compound	symmetry	case	method	remark	result
rhombohedral SrUTl2Cr2Pb3S10	R-3m	-	ML-r²SCAN shifted to the HSE06 gap	-	direct absorption onset at α = 1 μm⁻¹ 2.00 eV
tetragonal ordered HfAl0.6In0.4Fe	P42/mmc	-	ML-r2SCAN	-	predicted electronic band gap Eg with SOC included 0.00 eV
Sc5Cu2Bi	P4/mmm	-	ML-PBEsol	-	mass per unit volume 5.79 g/cm³
cubic La2MnPoIr6W3	Fm-3m	-	ML-r2SCAN	-	largest atomic magnetic moment 4.1 Bohr magnetons
monoclinic Fe3NbO8	C2/m	-	ML-r²SCAN+U and HSE06	-	absolute infrared intensity of the most intense band 3879 km/mol
trigonal CaSr2O3	P-3m1	(10-10) facet	ML-r2SCAN	-	average surface stress (fxx + fyy)/2 (positive in tension) -0.46 N/m
La3YAu2	Pnma	-	ML-r2SCAN	-	reflectance at 650 nm 62.3 %
triclinic C2H14Mg2N2O10P2	P1	-	ML-r²SCAN+U+rVV10 shifted to the HSE06 gap	-	predicted energy difference ΔE (absorption onset minus band gap) 0.623 eV
monoclinic Sr2Ca4Al17Zn6Co	Pm	-	ML-r2SCAN	-	T_Debye 426 K
Ga3O4	P-1	-	ML-r²SCAN shifted to the HSE06 gap	-	long-wavelength limit of the optical refractive index n∞ 1.98
cubic Mn2Co6N	Fm-3m	-	ML-r2SCAN	-	spin polarization at EF -51 %
LiGeP	P63mc	-	ML-r²SCAN and r²SCAN+rVV10	-	highest polar LO phonon frequency 413 cm⁻¹
Bi2TiTe4	C2/m	-	ML-r²SCAN+rVV10 shifted to the HSE06 gap	-	predicted energy difference ΔE (absorption onset minus band gap) 0.172 eV
orthorhombic PmTa2CrCu6Se6	Cmc21	-	ML-r²SCAN + spin-orbit coupling	-	magnitude of the conduction-band spin splitting 9.8 meV
LaY4Se5	C2/m	-	ML-r2SCAN	-	N(EF) 0.510 per eV per atom
orthorhombic Sr2(AsO4)Cl	Pbcm	-	ML-r2SCAN	-	αe 2.95
cubic W5Re24	I-43m	-	ML-r2SCAN	-	product of resistivity and mean free path 21.6 ×10⁻¹⁶ Ω m²
tetragonal ordered Hf0.75Ti0.25Se2	I-42m	Se self-interstitial (Se_i), in the growth that favours it most	ML-r²SCAN with HSE06 band edges	further charges may be stable	charge-state +1 formation energy (EF at the VB maximum) 1.42 eV
tetragonal SrAlSe2	I4/mcm	at 300 K	ML-r²SCAN+rVV10	-	median speed of heat-carrying phonons 2.11 km/s
tetragonal CrThSbO6	P42nm	-	ML-r²SCAN+U	-	centroid of the phonon DOS 370 cm⁻¹
hexagonal Ho(10-10)/orthorhombic TiSi(210) interface, coincidence cell 3	-	-	ML-r²SCAN+rVV10	-	shortest interatomic distance across the interface 2.73 angstrom
cubic TcGe	P213	-	ML-PBEsol	-	mass per unit volume 9.9 g/cm³
monoclinic Ba6SnMo2F24	P21/m	-	ML-r²SCAN+U	-	valence-band density-of-states effective mass 13.7 m₀
orthorhombic BaSr14Mg	Amm2	-	ML-r2SCAN	-	cohesive energy 1.77 eV atom⁻¹
tetragonal Mo5P4	I4/m	-	ML-r2SCAN	-	ε″ (interband, 0.75 eV) 29.2
orthorhombic Li2Al2GeTe6	Fdd2	-	ML-r2SCAN	-	max. thickness-mode k² 0.81 %
tetragonal CsMgSb	P4/nmm	-	ML-r²SCANh	-	predicted electronic band gap Eg with SOC included 1.49 eV
CaCd4S5	P2/c	-	ML-r2SCAN	-	valence-band density-of-states effective mass 2.00 m₀
hexagonal AlIr3Pd2O12	P-6	-	ML-r2SCAN	-	elastic modulus c13 154 GPa
triclinic CrPd12Ga3	P1	-	ML-r2SCAN	-	N(EF) 0.70 per eV per atom
hexagonal Ni3Co3Zn	P63/m	-	ML-r2SCAN	-	net magnetization 1.022 μB/atom
triclinic HfTh7Te4C4O4	P1	-	ML-r2SCAN	-	elastic modulus c12 64 GPa